Surrogate-model predictions

BeO(0001)B grown on NdAlO3(0001) by ML-predicted r2SCAN+rVV10 → W_sep 1.9 J/m2
Zr3Te(110) grown on BiOBr(001) by ML-predicted r2SCAN+rVV10 (remark: this method failed a lab check: work of separation) → W_sep 1.5 J/m2
Mo3Te4(11-20) grown on AgInS2(110) by ML-predicted r2SCAN+rVV10 (remark: this method failed a lab check: work of separation) → W_sep 0.5 J/m2
Ac(111) grown on PdHg(111) by ML-predicted r2SCAN+rVV10 → W_sep 2.9 J/m2
Pd7Se4(010) grown on CaMg2N2(10-11) by ML-predicted r2SCAN+rVV10 (remark: this method failed a lab check: work of separation) → W_sep 1.6 J/m2
I41md NbP(103) on I4/mmm MoSi2(110) by ML-predicted r2SCAN+rVV10 → W_sep 2.7 J/m2
Cr(110) grown on Nb2Se(100) by ML-predicted r2SCAN+rVV10 → W_sep 2.9 J/m2
F-43m GaAs(110) on Pnma K2SO4(100) by ML-predicted r2SCAN+rVV10 → W_sep 0.3 J/m2
HfRu(111) grown on NiSb2(010) by ML-predicted r2SCAN+rVV10 → W_sep 3.2 J/m2
TaO2(101) grown on PtO2(010) by ML-predicted r2SCAN+rVV10 (remark: this method failed a lab check: work of separation) → W_sep 3.9 J/m2
I41md NbAs(103) on R-3m Pt2Te3(0001) by ML-predicted r2SCAN+rVV10 → W_sep 0.7 J/m2
Ag(110) grown on InP(100) by ML-predicted r2SCAN+rVV10 (remark: this method failed a lab check: work of separation) → W_sep 1.7 J/m2
P-43m Cu3VS4(100) on I41/a CaMoO4(001) by ML-predicted r2SCAN+rVV10 → W_sep 0.8 J/m2
LaOS(110) grown on Pr2O2Se(0001) by ML-predicted r2SCAN+rVV10 → W_sep 0.9 J/m2
ScSi(010) grown on MgCl2(0001) by ML-predicted r2SCAN+rVV10 (remark: this method failed a lab check: work of separation) → W_sep 0.3 J/m2
Sr2Sn(100) grown on RbCl(100) by ML-predicted r2SCAN+rVV10 → W_sep 0.3 J/m2
HfN(100) grown on RbNdSe2(10-14) by ML-predicted r2SCAN+rVV10 (remark: this method failed a lab check: work of separation) → W_sep 1 J/m2
P63/mmc Ta3AlC2(0001) on R-3c Al2O3(0001) by ML-predicted r2SCAN+rVV10 (remark: this method failed a lab check: work of separation) → W_sep 1.5 J/m2
Ga2AsP(112) [zincblende (110)] grown on AlGaAs2(112) [zincblende (110)] by ML-predicted r2SCAN+rVV10 → W_sep 1.9 J/m2
BaSnF6(10-10) grown on KI(100) by ML-predicted r2SCAN+rVV10 → W_sep 0.3 J/m2
Ti2GaN(0001) grown on MoN(10-11) by ML-predicted r2SCAN+rVV10 → W_sep 5.2 J/m2
CuAl(11-2) grown on V(100) by ML-predicted r2SCAN+rVV10 → W_sep 3.6 J/m2
R-3m Bi(0001) on P63/mmc Ru(0001) by ML-predicted r2SCAN+rVV10 → W_sep 1.6 J/m2
Cu2HgGeS4(110) grown on HgCdTe2(100) [zincblende (110)] by ML-predicted r2SCAN+rVV10 → W_sep 0.4 J/m2
Ti2InN(0001) grown on ScF3(110) by ML-predicted r2SCAN+rVV10 (remark: this method failed a lab check: work of separation) → W_sep 1.2 J/m2
ZrGeTe4(010) grown on Ge4As2Te7(0001) by ML-predicted r2SCAN+rVV10 → W_sep 0.2 J/m2
Cu(111) coating on MgTiO3(10−14) by ML-predicted r2SCAN+rVV10 (remark: this method failed a lab check: a work of adhesion's change between two substrates) → W_sep 0.9 J/m2
Ag(111) coating on AlN(10−10) by ML-predicted r2SCAN+rVV10 (remark: this method failed its lab check) → W_sep 1.5 J/m2
Fm-3m Rh(111) on Pm-3m PaIr3(100) by ML-predicted r2SCAN+rVV10 → W_sep 4.9 J/m2
Pm-3m LuPd(110) on Fd-3m Ge(100) by ML-predicted r2SCAN+rVV10 (remark: this method failed a lab check: work of separation) → W_sep 2.1 J/m2
NdPt2(110) grown on GdScO3(001) by ML-predicted r2SCAN+rVV10 (remark: this method failed a lab check: work of separation) → W_sep 2 J/m2
TiRu(111) grown on LaPt2(111) by ML-predicted r2SCAN+rVV10 → W_sep 3.4 J/m2